Machine-learning estimates, not calculations

Q: What does surrogate hybrid DFT (HSE06) give for the vacancy-Re pair (V_Hf–Re_Hf) in monoclinic HfO₂ [P2₁/c] (remark: shallow levels aren't counted)?
A: The (2−/−) level relative to the valence band maximum is 2.98 eV.